Crystal; Space group; Method; Cohesive energy of the solid [eV per atom]
C8H18Cl2N2O2Zn; P-1; ML-r2SCAN+rVV10; 4.12
Ba2IrSn4; Amm2; ML-r²SCAN; 4.03
Ra3Ac3ScO9; P21/c; ML-r²SCAN; 6.04
Zr5Sc8Bi9Sb3; P3m1; ML-r²SCAN; 4.33